Estimates, from a fitted model

ML-estimated energy gap [eV]
NiZrO₃ 3.6
Li₂Sc₀.₀₄In₁.₉₆GeSe₆ 2.3
ZnCd₇Te₈ 1.6
Cu3SeS3Cl 1.8
Cd₂CN₂I₂ 3.2
CsTi1.1W0.9O6 3.2
C₀.₈₅B₀.₁₅ [Fd-3m] 4.0
EuAgSbC₂S₇ 2.0
Li₀.₅Ag₀.₅O 1.4
FeGa(PS4)2 2.1
Y₂Cd₀.₁₇Zn₀.₈₃S₄ 2.6
Zr₀.₃Co₂Te₂.₇O₈ 3.4
Pr₃Ge₆P₁₁ 0.8
Ce₀.₉₂Nd₀.₀₈P₅O₁₄ 4.7
In₀.₂₀₄Ga₀.₇₉₆Sb₀.₈As₀.₂ 0.55
CBi₂F₂ 1.4
Ag₂ZnGeS₄ 2.5
Rh₂Cu₀.₁Zn₀.₉S₄ 1.1
AsPSe₃ 1.9
NaY(W₂O₅)₂ 1.1
Ba₃Sr₂Li₆Sn₅Se₁₆ 1.8
OsBiSe 0.29
Ge0.6Sn0.4S 1.4
ZnTe₀.₇₂Se₀.₂₈ 2.2